crystal  space group  functional  stiffness coefficient c11 [GPa]
Bi2BaMnO6  R3  ML-r2SCAN+U and HSE06  167
SrMg2Ge  P4/mmm  ML-r2SCAN meta-GGA  76
Au4GaBiSb2  I4/mmm  ML-r2SCAN meta-GGA  137
C4H8CdF4TcN2O4  P3_221  ML-r2SCAN+rVV10  52
Sr8In2Ge  C2/m  ML-r2SCAN meta-GGA  35
GaCo3B2  P6/mmm  ML-r2SCAN meta-GGA  410
Co21Ga2B6  Fm-3m  ML-r2SCAN meta-GGA  315
CuTcO4  I4_1/a  ML-r2SCAN+U  103
Co2PtSn4  R-3m  ML-r2SCAN meta-GGA  180
Sc2S3  P2_1/m  ML-r2SCAN+rVV10  103
Sc4NiRu3  P4/mmm  ML-r2SCAN meta-GGA  257
Bi4Te3S3  Cm  ML-r2SCAN+rVV10  65
Cr2Nb9Cu  P4/mmm  ML-r2SCAN meta-GGA  240
NiIrGa4  C2/m  ML-r2SCAN meta-GGA  217
Sr2InGeP  P2_1/m  ML-r2SCAN+rVV10  63
LaZr4N5  Immm  ML-r2SCAN meta-GGA  418
Sr3CaGa  P4_2/mnm  ML-r2SCAN meta-GGA  33
Ba2Sr3Al9  R-3m  ML-r2SCAN meta-GGA  86
Be3Zn3Si6Ge2As14  P-3m1  ML-r2SCAN meta-GGA  135
Ca4Al4CuSnPt4  Fdd2  ML-r2SCAN meta-GGA  131
BaRaSr8B6N12  P2_1  ML-r2SCAN meta-GGA  105
Ir2In3  P4/m  ML-r2SCAN meta-GGA  210
Zn5Rh2  P6_3/mmc  ML-r2SCAN meta-GGA  222
Pt5Zn  C2/m  ML-r2SCAN meta-GGA  350
AgBiMo2O8  I-4  ML-r2SCAN meta-GGA  165
SrZrSb2  P4_222  ML-r2SCAN+rVV10  82
YInAuGe2  R3m  ML-r2SCAN meta-GGA  121
CsCe2Se5  Cmcm  ML-r2SCAN+rVV10  61
PtTl2Bi2Se2  C2/m  ML-r2SCAN+rVV10  62
Sr3MnMo3O10  I4/m  ML-r2SCAN+U  292
Pt2NiGa  Fmmm  ML-r2SCAN meta-GGA  314
Hf2MgTe2  P4332  ML-r2SCAN+rVV10  123